Properties predicted by machine learning for known or invented materials (not simulated directly)

ML-HSE run on Mn2SbGe2 in R-3m, No. 166 finished: predicted band gap E_g = 0.00 eV
ML-DD-r2SCANH with spin-orbit coupling run on Cs4SCl2 in I4_1/amd, No. 141 finished: predicted band gap E_g = 4.34 eV